Machine-learned estimates follow: all values approximate what the named method would give, and none is a calculation or measurement. Some random noise has been added.

Estimated HSE06 puts the complex binding energy (neutral pair from neutral constituents, energy released on pairing) for the Ta-vacancy pair (Ta_{Ca}–Vac_{F}) in cubic CaF2 at about -1.4 eV.
The estimated HSE06 prediction for the E_bind for neutral defects (isolated defects minus complex) of N_i-Zr_Zn in zinc-blende ZnSe (F-43m, No. 216) is 4.19 eV.
The value we adopt for the estimated HSE06 E_bind (neutral pair from neutral constituents, energy cost of separating the pair) of the (B_i + Y_N) complex in Si2N2O (Cmc21) is about 7.57 eV.
For the defect binding energy (pair and separate parts all uncharged, positive means bound) of a single Mn atom replacing Te and the As_Mo substitutional defect on neighbouring sites in single-layer MoTe$_2$, estimated HSE06 yields 1.5 eV.
The entry for the Ti-Sb pair (Ti_Ca–Sb_F) in CaF2 (Fm-3m) records the estimated HSE06 binding energy E_b (neutral defects, energy cost of separating the pair) as 5.1 eV.
With estimated HSE06, the pairing energy (neutral pair from neutral constituents, isolated defects minus complex) for the Cd_Zn–Te_O center in B4 ZnO is 0.2 eV.
Estimated HSE06 puts the complex binding energy (neutral pair from neutral constituents, positive means attraction) for palladium at an interstitial site neighboring a magnesium dopant on a tin site in α-tin monoxide at 0.8 eV.
For the chromium-carbon pair (Cr_i–C_O) in cuprite (Cu2O), estimated HSE06 gives the complex binding energy for neutral pair from neutral constituents (positive = bound) as 3.10 eV.
Estimated HSE06 predicts the pairing energy (positive = bound) for neutral pair from neutral constituents for Br on O's site next to C on Cu's site in Cu2O (Pn-3m) to be 0.83 eV.
Question: For the (Ta$_\text{i}$–Mo$_\text{Zn}$) defect complex in zinc-blende ZnS, what is the binding energy of the complex (positive = bound) for neutral pair from neutral constituents in estimated HSE06? Answer: 3.0 eV.
With the estimated HSE06 functional, the binding energy of the complex for neutral defects (isolated defects minus complex) for Sb on C's site next to interstitial Ru in 4H-SiC (P63mc) works out to about 0.2 eV.
The entry for the S_O–Se_O pair in HfSiO4 (hafnium(IV) silicate) (I4_1/amd) records the estimated HSE06 binding energy (positive if they attract) (between neutral defects) as -0.12 eV.
Here the binding energy Eb for neutral pair from neutral constituents (positive if bound) for the vacancy–chlorine complex (V_Si–Cl_O) in sinoite (Si₂N₂O) is given by estimated HSE06 as 7.5 eV.
For Ba on Y's site next to Mg on Y's site in cubic Y2O3 (Ia-3), the binding energy (positive if they attract) (between neutral defects) expected from estimated HSE06 is about 0.7 eV.
